Machine-learning estimates, not calculations

interface between beryllium(0001) and titanium carbide (110) by ML-r²SCAN+rVV10 (remark: this method has passed no lab check, and failed one on pairs that react) => work of separation 4.54 J m-2
lanthanum ferrite (100) on strontium orthovanadate (01-12) by ML-r²SCAN+rVV10 => work of separation 1.46 J m-2
CoSn(0001) on NdCd(100) by ML-r²SCAN+rVV10 => work of separation 3.53 J m-2
Fd-3m LaRu2(100) on I41/a CaWO4(001) by ML-r²SCAN+rVV10 (remark: this method failed a lab check: work of separation) => work of separation 1.47 J m-2
palladium diantimonide (100) on cobalt monosilicide (100) by ML-r²SCAN+rVV10 => work of separation 1.85 J m-2
ruthenium diboride (100) on Cu3Al(021) by ML-r²SCAN+rVV10 => work of separation 3.03 J m-2
Mo3Ga(110) on lanthanum lutetium oxide (001) by ML-r²SCAN+rVV10 (remark: this method failed a lab check: work of separation) => work of separation 2.08 J m-2
titanium(0001) on YbHg(110) by ML-r²SCAN+rVV10 => work of separation 2.77 J m-2
Hf3AlN(001) on magnesium hydride (110) by ML-r²SCAN+rVV10 (remark: this method failed a lab check: work of separation) => work of separation 1.97 J m-2
Hf3Si2(100) on YNi2(100) by ML-r²SCAN+rVV10 => work of separation 4 J m-2
Ge2ON2(100) on calcium orthogermanate (010) by ML-r²SCAN+rVV10 => work of separation 2.73 J m-2
LaGa2(10-12) on indium phosphide (100) by ML-r²SCAN+rVV10 (remark: this method failed a lab check: work of separation) => work of separation 2.26 J m-2
magnesium tungstate (010) on iron disulfide (100) by ML-r²SCAN+rVV10 => work of separation 0.34 J m-2
platinum(100) on indium borate (10-11) by ML-r²SCAN+rVV10 (remark: this method failed a lab check: work of separation) => work of separation 1.2 J m-2
Fm-3m YH2(111) on Fd-3m C(110) by ML-r²SCAN+rVV10 (remark: this method failed a lab check: work of separation) => work of separation 2.95 J m-2
vanadium diboride (10-12) on erbium(0001) by ML-r²SCAN+rVV10 => work of separation 4.05 J m-2
Pm-3m KZnF3(110) on Cmc21 HfGeTe4(010) by ML-r²SCAN+rVV10 => work of separation 0.29 J m-2
Fm-3m Ca(111) on Pnma BaCO3(100) by ML-r²SCAN+rVV10 (remark: this method failed a lab check: work of separation) => work of separation 0.76 J m-2
thallium chloride (100) on Ag2BaS2(0001) by ML-r²SCAN+rVV10 => work of separation 0.46 J m-2
lanthanum scandate (001) on magnesium heptaboride (010) by ML-r²SCAN+rVV10 => work of separation 2.16 J m-2
niobium-tin(110) on Mo3Te4(10-11) by ML-r²SCAN+rVV10 => work of separation 2.34 J m-2
indium arsenide (100) on CuPN2(101) by ML-r²SCAN+rVV10 => work of separation 1.77 J m-2
P4/mmm FePt(100) on Fm-3m NaI(100) by ML-r²SCAN+rVV10 (remark: this method failed a lab check: work of separation) => work of separation 0.72 J m-2
interface between sodium(110) and BaO-terminated barium titanate (001) by ML-r²SCAN+rVV10 (remark: this method failed a lab check: a work of adhesion's change between two substrates) => work of separation 0.35 J m-2